Machine-learning estimates, not calculations

| compound | theory | remark | W_sep [J m-2] |
|---|---|---|---|
| LaSb (100) [Fm-3m]/SrAgP (0001) [P6_3/mmc] stack | ML-estimated r²SCAN+rVV10 | this method failed a lab check: work of separation | 0.9 |
| Pd (110) [Fm-3m]/YH2 (110) [Fm-3m] stack | ML-estimated r²SCAN+rVV10 | - | 3.6 |
| GaP (100) [F-43m]/SiS2 (010) [Ibam] stack | ML-estimated r²SCAN+rVV10 | - | 0.3 |
| Y2BiO2 (103) [I4/mmm]/TbHg (110) [Pm-3m] stack | ML-estimated r²SCAN+rVV10 | - | 1.5 |
| R-3 ScCl3(0001) on Fm-3m CaTe(100) | ML-estimated r²SCAN+rVV10 | - | 0.2 |
| MoN (11-20) [P6_3mc]/Ti3InN (111) [Pm-3m] stack | ML-estimated r²SCAN+rVV10 | - | 5 |
| R-3c LaCuO3(01-12) on Fm-3m Pt(110) | ML-estimated r²SCAN+rVV10 | - | 3 |
| LaMg (110) [Pm-3m]/LiO (11-20) [P6_3/mmc] stack | ML-estimated r²SCAN+rVV10 | this method failed a lab check: work of separation | 6.2 |
| I4/mcm Nb5Si3(100) on P63/mmc Re(10-11) | ML-estimated r²SCAN+rVV10 | - | 5 |
| Nb5N6 (0001) [P6_3/mcm]/YbIn (110) [Pm-3m] stack | ML-estimated r²SCAN+rVV10 | - | 2.1 |
| HgIn (10-14) [R-3m]/CuMnAs (100) [P4/nmm] stack | ML-estimated r²SCAN+rVV10 | - | 1.6 |
| ScN (100) [Fm-3m]/ScPtSb (100) [F-43m] stack | ML-estimated r²SCAN+rVV10 | - | 1.1 |
| Ti (0001) [P6_3/mmc]/TiO2 (101) [P4_2/mnm] stack | ML-estimated r²SCAN+rVV10 | this method failed a lab check: work of separation | 3.8 |
| Ta(110) on Ti-ended CaTiO3(010) (orthorhombic perovskite structure) | ML-estimated r²SCAN+rVV10 | this method failed a lab check: a work of adhesion's change between two substrates | 2.6 |
| Pt6Si5 (001) [P2_1/m]/Mo (110) [Im-3m] stack | ML-estimated r²SCAN+rVV10 | - | 4.4 |
| KrF2 (112) [I4/mmm]/CaHI (001) [P4/nmm] stack | ML-estimated r²SCAN+rVV10 | - | 0.2 |